At the ML-r2SCAN with HSE06 band edges level, an YSn₃/InGaAs₂ (001) Schottky contact (remark: this method failed a lab check) shows an n-type SBH of -0.38 eV.
At the ML-r2SCAN with HSE06 band edges level, a RuZn₃/3C-SiC (110) Schottky contact (remark: this method failed a lab check) shows an n-type SBH of 0.63 eV.
According to ML-r2SCAN with HSE06 band edges, Dy on SiGe(001) (remark: this method failed a lab check; 4f levels left out) has an n-type SBH of 0.24 eV.
At the ML-r2SCAN with HSE06 band edges level, MnSi on InAs(001) (remark: this method failed a lab check) shows an n-type SBH of -0.43 eV.
At the ML-r2SCAN with HSE06 band edges level, TiRu on SiGe(001) (remark: this method failed a lab check) shows an n-type SBH of 0.57 eV.
According to ML-r2SCAN with HSE06 band edges, ZrB12 on Si(001), with segregated Mo (remark: this method failed a lab check) has an n-type SBH of 0.40 eV.
According to ML-r2SCAN with HSE06 band edges, a CaAu₅/O-terminated diamond (110) Schottky contact (remark: this method failed a lab check) has an n-type SBH of 3.09 eV.
At the ML-r2SCAN with HSE06 band edges level, a Ti₃Sb/gallium nitride (000-1) Schottky contact (remark: this method failed a lab check) shows an n-type SBH of 0.38 eV.
At the ML-r2SCAN with HSE06 band edges level, Mo2B on SiGe(110) (remark: this method failed a lab check) shows an n-type SBH of 0.61 eV.
According to ML-r2SCAN with HSE06 band edges, a ZrRuSi/gallium phosphide (110) Schottky contact (remark: this method failed a lab check) has an n-type SBH of 1.10 eV.
At the ML-r2SCAN with HSE06 band edges level, a chromium monosilicide/silicon (111) Schottky contact (remark: this method failed a lab check) shows an n-type SBH of 0.49 eV.
At the ML-r2SCAN with HSE06 band edges level, a MgIn/silicon (100) Schottky contact, with In segregation (remark: this method failed a lab check) shows an n-type SBH of 0.42 eV.
According to ML-r2SCAN with HSE06 band edges, a sodium/c-BN (110) Schottky contact (remark: this method failed a lab check) has an n-type SBH of 1.32 eV.
At the ML-r2SCAN with HSE06 band edges level, a C₄₉-TiSi₂/β-Ga₂O₃ (001) Schottky contact (remark: this method failed a lab check) shows an n-type SBH of 0.02 eV.
At the ML-r2SCAN with HSE06 band edges level, a tantalum monoboride/cadmium sulfide (000-1) Schottky contact (remark: this method failed a lab check) shows an n-type SBH of 0.40 eV.
According to ML-r2SCAN with HSE06 band edges, an YRh/indium phosphide (110) Schottky contact (remark: this method failed a lab check) has an n-type SBH of 0.15 eV.